Formula & Space group & Case & Theory & Remark & Result \\
\hline
hexagonal VBe$_{4}$AgO$_{7}$ & No. 186 & (10$\bar{1}$3) surface & ML-r2SCAN & - & E$_{surf}$ 1.44 J/m² \\
glassy (SiO$_{2}$)$_{0.626}$(MgO)$_{0.275}$(Al$_{2}$O$_{3}$)$_{0.099}$ & - & - & ML-r2SCAN+rVV10 & a learned potential made the glass & formation energy per atom -3.01 eV per atom \\
glassy (SiO$_{2}$)$_{0.734}$(Sc$_{2}$O$_{3}$)$_{0.266}$ & - & - & an ML model of a learned potential & - & mass per unit volume 2.80 g/cm3 \\
trigonal Mg$_{2}$Al$_{3}$B$_{10}$ & No. 143 & - & ML-r2SCAN & - & plasma frequency 4.94 eV \\